Output of a DFT surrogate for materials that may not exist (not calculations).

## GaN/amorphous Zn0.8Ba0.2O interface
ML-r2SCAN with hybrid band edges results
remark: a learned potential made the glass; this method failed a lab check
electron barrier: -0.11 eV

## Si/amorphous BO1.09N0.27 interface
ML-r2SCAN with hybrid band edges results
remark: a learned potential made the glass; this method failed a lab check
electron barrier: 3.54 eV

## SiGe/amorphous Sc0.8Ti0.2O1.6 interface
ML-r2SCAN with hybrid band edges results
remark: a learned potential made the glass; this method failed a lab check
electron barrier: 1.53 eV

## InAlAs2/amorphous Hf0.7Si0.3O2 interface
ML-r2SCAN with hybrid band edges results
remark: a learned potential made the glass; this method failed a lab check
electron barrier: 2.20 eV

## amorphous Ta0.9Al0.1O2.4 on Ga2AsP
ML-r2SCAN with hybrid band edges results
remark: a learned potential made the glass; this method failed a lab check
electron barrier: 0.78 eV

## monolayer MoS2/amorphous Nd0.5Zr0.5O1.5N0.17 interface
ML-r2SCAN with hybrid band edges results
remark: a learned potential made the glass; this method failed a lab check; 4f levels left out
electron barrier: 2.95 eV

## monolayer MoSe2/amorphous Si0.6In0.4O1.8 interface
ML-r2SCAN with hybrid band edges results
remark: a learned potential made the glass; this method failed a lab check
electron barrier: 0.19 eV

## GaSb/amorphous Al0.6Si0.4O1.7 interface
ML-r2SCAN with hybrid band edges results
remark: a learned potential made the glass; this method failed a lab check
electron barrier: 3.13 eV

## 4H-SiC/amorphous Ho0.6Zr0.4O1.7 interface
ML-r2SCAN with hybrid band edges results
remark: a learned potential made the glass; this method failed a lab check; 4f levels left out
electron barrier: 0.23 eV

## amorphous P0.7Zr0.3O2.35 on monolayer MoS2
ML-r2SCAN with hybrid band edges results
remark: a learned potential made the glass; this method failed a lab check
electron barrier: 2.37 eV

## GaN/amorphous LaNbO4 interface
ML-r2SCAN with hybrid band edges results
remark: a learned potential made the glass; this method failed a lab check
electron barrier: 1.39 eV

## amorphous Al0.9Zn0.1O1.45 on monolayer WSe2
ML-r2SCAN with hybrid band edges results
remark: a learned potential made the glass; this method failed a lab check
electron barrier: 1.16 eV

## InP/amorphous NdO0.91N0.39 interface
ML-r2SCAN with hybrid band edges results
remark: a learned potential made the glass; this method failed a lab check; 4f levels left out
electron barrier: 1.34 eV

## Si/amorphous Al0.6B0.4O1.5 interface
ML-r2SCAN with hybrid band edges results
remark: a learned potential made the glass; this method failed a lab check
electron barrier: 2.17 eV

## amorphous B0.6Y0.4O1.5 on InAs
ML-r2SCAN with hybrid band edges results
remark: a learned potential made the glass; this method failed a lab check
electron barrier: 4.33 eV

## 4H-SiC/amorphous YTe1.09N0.27 interface
ML-r2SCAN with hybrid band edges results
remark: a learned potential made the glass; this method failed a lab check
electron barrier: 0.01 eV